U<sub>2</sub>Co<sub>2</sub>Cu [P4/mbm, No. 127] was studied in ML-DFT-r2SCAN, where its spin polarization of the current equals -45 %.